Machine-learning estimates, not calculations

{"formula": "Si (elemental silicon)", "case": "complex of substitutional Sb and the vanadium interstitial", "xc": "ML-HSE06", "complex binding energy (Sb_Si (q = +1) + vanadiumᵢ (q = 0) → (Sb_Si-vanadiumᵢ) (q = +1), positive if bound) [eV]": 0.15}
{"formula": "tungstenite (tungsten(IV) sulfide)", "sg": "P6₃/mmc", "case": "complex of an As substitutional on W and a Mo substitutional on W", "xc": "ML-estimated HSE06", "complex binding energy (As_W (q = 0) + Mo_W (q = 0) → (As_W-Mo_W) (q = 0), positive if bound) [eV]": -0.15}
{"formula": "monoclinic hafnium(IV) oxide", "case": "complex of a Ca substitutional on Hf and the Co interstitial", "xc": "estimated HSE06", "complex binding energy (Ca_Hf (q = -2) + Coᵢ (q = 0) → (Ca_Hf-Coᵢ) (q = -2), positive if bound) [eV]": 0.43}
{"formula": "ordered Hf₀.₅Zr₀.₅O₂", "sg": "Pc", "case": "complex of an Al substitutional on Hf and a Na substitutional on Zr, long-range-ordered alloy", "xc": "surrogate HSE06", "complex binding energy (Fermi level at the host's own trapped hole's level, positive if bound) [eV]": 0.91}
{"formula": "InGaZnO₄ (indium gallium zinc oxide)", "sg": "P2/m", "case": "complex of a La substitutional on In and an Y substitutional on Ga, long-range-ordered alloy", "xc": "surrogate HSE06", "complex binding energy (La_In (q = 0) + Y_Ga (q = 0) → (La_In-Y_Ga) (q = 0), positive if bound) [eV]": 0.05}
{"formula": "C", "sg": "Fd-3m", "case": "Bi on C's site next to Mg on C's site", "xc": "ML-HSE06", "complex binding energy (Bi_C (q = +1) + Mg_C (q = 0) → (Bi_C-Mg_C) (q = +1), positive if bound) [eV]": 5.54}
{"formula": "monoclinic ZrO2", "sg": "P21/c", "case": "Re on Zr's site next to Sc on Zr's site", "xc": "estimated HSE06", "complex binding energy (EF at the CBM, positive if bound) [eV]": -0.31}
{"formula": "h-BN", "sg": "P63/mmc", "case": "Ba on B's site next to Na on B's site", "xc": "ML-HSE06", "complex binding energy (Ba_B (q = -1) + Na_B (q = -1) → (Ba_B-Na_B) (q = -2), positive if bound) [eV]": 1.43}
{"formula": "rhombohedral perovskite lanthanum aluminium oxide", "case": "complex of an As substitutional on Al and a Sr substitutional on Al", "xc": "ML-HSE06", "complex binding energy (As_Al (q = 0) + Sr_Al (q = -1) → (As_Al-Sr_Al) (q = -1), positive if bound) [eV]": 0.19}
{"formula": "zinc-blende AlAs", "sg": "F-43m", "case": "Zr on Al's site next to interstitial K", "xc": "surrogate HSE06", "complex binding energy (EF at midgap, positive if bound) [eV]": -0.17}
{"formula": "β-trisilicon tetranitride", "case": "complex of the N vacancy and the Si vacancy", "xc": "estimated HSE06", "complex binding energy (EF at the CBM, positive if bound) [eV]": -1.48}
{"formula": "corundum (aluminum(III) oxide)", "case": "complex of the Be interstitial and the Cl interstitial", "xc": "ML-estimated HSE06", "complex binding energy (Beᵢ (q = +2) + Clᵢ (q = 0) → (Beᵢ-Clᵢ) (q = +2), positive if bound) [eV]": 0.55}
{"formula": "HfSiO4", "sg": "I41/amd", "case": "Ga on O's site next to Mg on Si's site", "xc": "ML-predicted HSE06", "complex binding energy (neutral defects, positive if bound) [eV]": 5.78}
{"formula": "cuprite (red copper oxide)", "case": "complex of a C substitutional on Cu and the N interstitial", "xc": "ML-estimated HSE06", "complex binding energy (EF at midgap, positive if bound) [eV]": 2.51}
{"formula": "3C-carborundum", "sg": "F-43m", "case": "complex of a Ge substitutional on Si and the C vacancy", "xc": "estimated HSE06", "complex binding energy (Ge_Si (q = 0) + V_C (q = +1) → (Ge_Si-V_C) (q = +1), positive if bound) [eV]": 0.48}
{"formula": "wurtzite AlN", "sg": "P63mc", "case": "Fe on Al's site next to O on N's site", "xc": "estimated HSE06", "complex binding energy (neutral defects, positive if bound) [eV]": 3.11}
{"formula": "rutile tin(IV) oxide", "case": "complex of a Fe substitutional on Sn and the Sn vacancy", "xc": "ML-predicted HSE06", "complex binding energy (Fe_Sn (q = 0) + V_Sn (q = 0) → (Fe_Sn-V_Sn) (q = 0), positive if bound) [eV]": 0.94}
{"formula": "beta-gallium sesquioxide", "sg": "C2/m", "case": "complex of a P substitutional on Ga and the Ga vacancy", "xc": "ML-HSE06", "complex binding energy (P_Ga (q = +2) + V_Ga (q = -3) → (P_Ga-V_Ga) (q = -1), positive if bound) [eV]": 2.61}
{"formula": "bixbyite diindium trioxide", "sg": "Ia-3", "case": "complex of an Al substitutional on In and a Ca substitutional on In", "xc": "ML-estimated HSE06", "complex binding energy (neutral defects, positive if bound) [eV]": 0.44}
{"formula": "GaN (gallium mononitride)", "case": "complex of a Lu substitutional on Ga and the Mn interstitial", "xc": "ML-predicted HSE06", "complex binding energy (Lu_Ga (q = 0) + Mnᵢ (q = +1) → (Lu_Ga-Mnᵢ) (q = +1), positive if bound) [eV]": 0.28}
{"formula": "sinoite (disilicon dinitride oxide)", "case": "complex of a C substitutional on N and a Sn substitutional on Si", "xc": "ML-estimated HSE06", "complex binding energy (neutral defects, positive if bound) [eV]": 0.11}
{"formula": "zinc-blende ZnSe", "sg": "F-43m", "case": "Si on Zn's site next to interstitial Cr", "xc": "surrogate HSE06", "complex binding energy (neutral defects, positive if bound) [eV]": 0.8}
{"formula": "α-quartz SiO2", "sg": "P3221", "case": "B on Si's site next to Sc on Si's site", "xc": "ML-predicted HSE06", "complex binding energy (B_Si (q = 0) + Sc_Si (q = +1) → (B_Si-Sc_Si) (q = +1), positive if bound) [eV]": 1.56}
{"formula": "alpha-tin(II) oxide", "sg": "P4/nmm", "case": "complex of a Br substitutional on O and a N substitutional on O", "xc": "ML-predicted HSE06", "complex binding energy (EF at midgap, positive if bound) [eV]": 0.36}